GeAs₄S₈ [F4̄3m, no. 216], B(Ge) by ML-HSE06 hybrid DFT (remark: further charges may be stable) => (0/−) level relative to the valence band maximum 0.07 eV
La2TiGeSb6 [P-43m] by ML-r²SCAN+rVV10 => formation energy per atom -0.67 eV/atom